All values below are estimates from a machine-learned model of what the named method would give, not calculations or measurements. Some random noise has been added.

In this work, the binding energy (positive = bound) for neutral defects for the complex formed by P incorporated on the Cd sublattice and W incorporated on the Cd sublattice (P_Cd–W_Cd) in CdTe (cadmium telluride) at the surrogate HSE06 level is 0.45 eV.
Surrogate HSE06 predicts the pairing energy (neutral pair from neutral constituents, positive = bound) for Cl on O's site next to interstitial Mo in wurtzite BeO (P63mc) to be -1.24 eV.
At the surrogate HSE06 level, the binding energy (positive if they attract) (between neutral defects) for the (v_{Be} + Niᵢ) complex in bromellite (BeO) is 10.8 eV.
For a copper-for-gallium substitution complexed with an interstitial tantalum atom (Cu_Ga–Ta_i) in beta-Ga2O3 (C2/m), the E_b for neutral pair from neutral constituents (positive = bound) expected from surrogate HSE06 is 5.91 eV.
If surrogate HSE06 is used for a Zr–In defect pair (Zr_i–In_Cu) in cuprite dicopper oxide, the resulting binding energy (positive if they attract) (between neutral defects) is 1.5 eV.
The value we adopt for the surrogate HSE06 association energy (neutral pair from neutral constituents, > 0 is attractive) of the Mn–Ru complex (Mn_In–Ru_i) in CuAu-type InGaAs2 (ordered mixed crystal) is 1.26 eV.
At the surrogate HSE06 level, the pair binding energy (neutral pair from neutral constituents, energy released on pairing) for a defect pair of a magnesium substitutional on indium and a bismuth substitutional on phosphorus in zinc-blende InP is 0.4 eV.
The entry for a defect pair of a Pt interstitial defect and a substitutional Sb impurity at the O site in cubic Sc2O3 (Ia-3) records the surrogate HSE06 E_b (neutral pair from neutral constituents, positive = bound) as 4.4 eV.
Using surrogate HSE06, we find that the binding energy (positive if they attract) (between neutral defects) for the Mo_Hf-As_O associate in monoclinic HfO2 is 1.9 eV.
In the surrogate HSE06 description of the complex formed by an As vacancy and a Cd atom occupying a B lattice site in cubic boron arsenide (No. 216), the pairing energy (neutral defects, > 0 is attractive) is about 3.9 eV.
The predicted Eb for neutral pair from neutral constituents (isolated defects minus complex) for O on P's site next to interstitial Hf in zinc-blende GaP (F-43m), using surrogate HSE06, is 1.4 eV.
Surrogate HSE06 binding energy (positive means attraction) for neutral defects for a bismuth-on-aluminum substitution neighboring an iron-on-aluminum substitution in θ-aluminium oxide: about 1.6 eV.
Within surrogate HSE06, the association energy (energy cost of separating the pair) for neutral defects for the N-Mn pair (N_{O}–Mn_{i}) in cassiterite (tin(IV) oxide) comes to 3.0 eV.
Based on surrogate HSE06, the complex binding energy for neutral defects (positive = bound) for a zinc interstitial adjacent to substitutional tantalum on the indium site (Zn$_{i}$–Ta$_{In}$) in CuAu-I ordered In$_{0.5}$Ga$_{0.5}$As (P-4m2, ordered alloy structure) is estimated at 0.47 eV.
The Eb (neutral pair from neutral constituents, positive = bound) for the Br-Si pair (Br_N–Si_N) in AlN, according to surrogate HSE06, is 3.6 eV.
If surrogate HSE06 is used for Y on Zn's site next to interstitial Cl in zinc-blende ZnS (F-43m), the resulting complex binding energy (neutral defects, positive if bound) is 3.5 eV.
What does surrogate HSE06 give for the binding energy (positive if they attract) (between neutral defects) of Zr substituting for Al paired with S substituting for O in corundum (alumina)? -0.1 eV.
